Output of a DFT surrogate (not calculations)

amorphous 49.6Ta2O5-34.7GeO2-15.7Y2O3 (mol%) / ML-r2SCAN with HSE06's shift (remark: a learned potential made the glass; this method failed a lab check) / estimated Tauc gap energy E_T: 4.9 eV
Ni7Cu3 (space group C2/m) / ML-PBEsol / shear modulus: 90 GPa